Approximate values from a learned model for known or invented materials (not simulated directly):

Calculations on BaSrLa (P4/nmm) with ML-r²SCAN+rVV10 yield a plasma frequency of 1.7 eV.
Calculations on amorphous Ge43Te23S15Se19 with ML-r2SCAN meta-GGA (remark: a learned potential made the glass) yield a static dielectric constant of 19.
With ML-r2SCAN meta-GGA, we obtain for the (0 0 1) facet of TiCoB4 (Pbam) an adsorption energy of OH by r2SCAN of -0.9 eV.
With ML-r2SCAN meta-GGA, we obtain for the (012) surface of Ba2CuAl3 (Fmmm) a surface energy of 0.6 J/m2.
Calculations on CeGdH2I4 (P21/m) with ML-r²SCAN+rVV10 yield a hole mass of 13 m_e.
Calculations on Ti2SiGe (Pnma) with ML-r2SCAN meta-GGA yield a plasma frequency of 2.2 eV.
With ML-r²SCAN with HSE06 band edges, we obtain for the ScCo/CdTe(001) contact (remark: this method failed a lab check) an electron barrier of 0.2 eV.
With ML-GW (G0W0@HSE06), we obtain for AgIrS2 (P63/mmc) an estimated band gap of 1.9 eV.
Calculations on Ti in dilute solid solution in fcc In with ML-r2SCAN meta-GGA yield a heat of solution from its element of 0.3 eV.
With ML-r²SCAN+rVV10, without spin-orbit coupling, over all directions, we obtain for Li2GeSe3 (Cmc21) a mean electron mass of 0.7 m_e.
Calculations on FrFe2Cl7 (Cm) with ML-r²SCAN+U+rVV10 yield an energy of formation of -1.3 eV/atom.
Calculations on bilayer HfS2 with ML-r²SCAN+rVV10 (remark: this method failed a lab check) yield a work of separation of 0.27 J/m².
With ML-HSE06 hybrid DFT, we obtain for PbCrSbSe4 (Imma) an estimated band gap of 0.1 eV.
With ML-r2SCAN meta-GGA, we obtain for HfRh on amorphous HfSiO4 (remark: a learned potential made the glass; this method failed a lab check) an effective work function of 4.1 eV.
With ML-r2SCAN meta-GGA, we obtain for amorphous Pd33Zr19Ti28Mg20 (remark: a learned potential made the glass) a formation energy of -0.3 eV/atom.
With ML-r²SCAN+rVV10, we obtain for monolayer phosphorene on TiN(110) a unrelaxed work of separation of 2.0 J/m².